Estimates for ideal, clean interfaces

Compound & Method & Remark & Work per unit area to separate the interface into two free surfaces [J/m^2] \\
\hline
cubic PdSb2 (100) on a cubic Pd3Sn (100) substrate & ML-r²SCAN+rVV10 & - & 2.66 \\
orthorhombic BaAg2 (011) on a hexagonal Ru (0001) substrate & ML-r²SCAN+rVV10 & - & 2.21 \\
cubic MgCu2 (111) on a cubic TbZn (100) substrate & ML-r²SCAN+rVV10 & - & 2.95 \\
tetragonal HfSiS (001) on an orthorhombic Bi2GeO5 (100) substrate & ML-r²SCAN+rVV10 & this method failed a lab check: work of separation & 0.74 \\
hexagonal LaCu2 (0001) on a trigonal Ti2O (0001) substrate & ML-r²SCAN+rVV10 & - & 3.61 \\
orthorhombic PtSi (011) on a hexagonal TaS2 (0001) substrate & ML-r²SCAN+rVV10 & - & 1.4 \\
Pnma Cr3C2(100) on C2/m Sr2Ru3O10(10-1) & ML-r²SCAN+rVV10 & - & 5.05 \\
rhombohedral Ti5Al2C3 (0001) on a hexagonal Zn (0001) substrate & ML-r²SCAN+rVV10 & - & 3.15 \\